monoclinic O8Ra2Ti3(111) surface in #12, from the bulk band edges by ML-DFT-r2SCAN => ionization potential 5.6 eV
Ti3AlC2/3C-SiC(110) by ML-r²SCAN with HSE06 band edges (remark: this method failed a lab check) => electron barrier 0.5 eV
a-Zn0.56Si0.23W0.12Zr0.09Ox by ML-r²SCAN+rVV10 (remark: a learned potential made the glass) => formation energy -2.3 eV/atom
BaMg2Sb2 in I4/mmm by ML-r²SCAN+rVV10 => shear modulus 19 GPa
rhombohedral As4Pa3Ta3 in #160 by ML-DFT-r2SCAN => shear modulus 69 GPa
trigonal GeIn2Te4(0001) surface in #147 by ML-r²SCAN+rVV10 => surface energy 0.1 J/m2
Ag3SbS3 in R-3 by ML-r²SCAN+rVV10 => predicted band gap 1.2 eV
monoclinic Hg2I5Rb in #11 by ML-r²SCAN+rVV10 (remark: without LO-TO splitting) => highest zone-center phonon 184 cm-1
hexagonal Bi6C14Cs2Pb in #174, Bi–Cs antisite pair, charge: 0 by ML-DFT-r2SCAN => energy to exchange two nearby atoms 3.4 eV
Ba3SrCu4 in P3m1 by ML-r²SCAN+rVV10 => shear modulus 8 GPa
Fd-3m SrPd2(100) on P63mc InN(11-20) by ML-r²SCAN+rVV10 (remark: this method failed a lab check) => work of separation 2.1 J/m²
a-Si-Ca-O-N (cation ratio Si:Ca = 73:27, N/(N+O) = 0.08) by ML-r²SCAN+rVV10 (remark: a learned potential made the glass) => density 2.6 g/cm³
Ba0.5Pb0.5Zr0.25Hf0.75O3/SrHfO3 on BaHf0.25Ti0.75O3(001) by an ML model of a dielectric-dependent hybrid+SOC (remark: this method failed a lab check) => electron barrier from the first layer into the second 1.5 eV
FeGe on c-BN(001) by ML-DFT-r2SCAN => interface energy 4.4 J/m²
monoclinic LiTeOF5 (lithium teflate) in #12 by ML-r²SCAN+rVV10 (remark: without LO-TO splitting) => highest zone-center phonon 940 cm-1
monoclinic Ag2AsCu2O6 in #12 by ML-DFT-r2SCAN => predicted band gap 0.0 eV
cubic Ca6HfO8 in #225, N substitutional on O, growth conditions giving the lowest defect formation energy by ML-r²SCAN with HSE06 band edges (remark: further charges may be stable) => formation energy with Fermi level in mid gap 1.8 eV
NiPd gate electrode on amorphous ZrO2, with 4.5 interfacial O atoms per nm² by ML-DFT-r2SCAN (remark: a learned potential made the glass; this method failed a lab check) => effective work function 5.3 eV
Mg2MnTe3 in Imm2 by ML-r²SCAN+rVV10 (remark: without LO-TO splitting) => highest zone-center phonon 263 cm-1
monoclinic Ni3Si2Zr(11-3) surface in #12 by ML-RPBE => adsorption energy of O by RPBE -1.1 eV
Y(0001)/TeO2(101) interface by ML-r²SCAN+rVV10 (remark: this method failed a lab check) => work of separation 5.2 J/m²
tetragonal Mo19Ni16Si5(001) surface in #115 by ML-RPBE => adsorption energy of O by RPBE -0.6 eV
rhombohedral ordered MgMn2As2.5P0.5 in #160 by ML-DFT-HSE06 => predicted band gap 0.0 eV
monoclinic CsP2S7Sc in #5 by ML-DFT-r2SCAN => formation energy -1.0 eV/atom
rhombohedral ZnZrO3 (zinc zirconate) in #161 by ML-r²SCAN, quasi-harmonic to first order => mean linear thermal expansion at 300 K by r2SCAN 8 10⁻⁶/K
monoclinic MoN4TiZn2 in #7 by ML-DFT-r2SCAN => electron effective mass 1.1 m_e
Au(111)/TiB(210) interface by ML-r²SCAN+rVV10 (remark: this method failed a lab check) => work of separation 3.1 J/m²
amorphous Si65Co27Zr8 oxynitride with 71% N by ML-r²SCAN+rVV10 (remark: a learned potential made the glass) => Young's modulus 174 GPa
monoclinic Al6Ga17Sc9Ti3 in #12 by ML-DFT-r2SCAN => plasma frequency 2.6 eV
tetragonal Ga2N4SnSr in #121, N vacancy migration, ion charge: -3, path: the easiest by ML-r²SCAN on a learned potential's paths => migration barrier 1.2 eV
orthorhombic CaLaPt in #62 by ML-DFT-r2SCAN => formation energy -0.9 eV/atom
a-SiO2/a-HfO2 interface with Ca–Sm oxide interlayer (cation ratio 75:25) by ML-DFT-r2SCAN (remark: a learned potential made the glass; this method failed a lab check; the HfO2 is largely crystalline) => threshold shift -0.79 V